Estimates, from a fitted model

"P21/c Rb3Cu5O4","ML-estimated mean atomic volume","21 Å³"
"BSe₃Sr","ML-estimated mean atomic volume","26 Å³"
"Sb₃Se₉Yb₂","ML-estimated mean atomic volume","26 Å³"
"Al₂Ba₃CsF₂₂Sc₃","ML-estimated mean atomic volume","14.2 Å³"
"TiGa2O4F2","ML-estimated mean atomic volume","10.8 Å³"
"PH₆C₃S₂Br₂N","ML-estimated mean atomic volume","16.3 Å³"